Calculated results with some random noise added

crystal; space group; system; functional; remark; result
4H-silicon carbide; No. 186; Al_Si–Sc_Si center; approximate HSE06 hybrid DFT; -; binding energy (positive if they attract) (Al_Si(-1) + Sc_Si(-1) → Al_Si–Sc_Si(-2)) -0.66 eV
HfO2 (hafnium oxide); No. 29; Sr_Hf–Ti_Hf center; approximate HSE06 hybrid DFT; -; binding energy (positive if they attract) (Sr_Hf(-2) + Ti_Hf(-1) → Sr_Hf–Ti_Hf(-3)) -0.3 eV
α-alumina; -; C_Al–O_i center; approximate HSE06 hybrid DFT; the host may rearrange around C_Al–O_i(+3); binding energy (positive if they attract) (C_Al(+2) + O_i(+1) → C_Al–O_i(+3)) 1.42 eV
wurtzite gallium nitride; -; As_N–Mg_Ga center; approximate HSE06 hybrid DFT; As_N–Mg_Ga can rearrange into a lower defect; binding energy (positive if they attract) (between neutral defects) 0.87 eV